Mg$_{2}$FeNb$_{2}$O$_{8}$ (C2/c) by ML-r²SCAN+U, with HSE06's ε∞ => static k value 16